Neural-network predictions for real and hypothetical materials (not first-principles results).

Within ML-r2SCAN meta-GGA, GaV on amorphous Al2O3 (remark: a learned potential made the glass) is found to have an unrelaxed work of separation of 0.71 J m⁻².

the interface between Ca3Cr and a-ZrO2 was studied in ML-r2SCAN meta-GGA (remark: a learned potential made the glass), where its unrelaxed work of separation equals 3.54 J m⁻².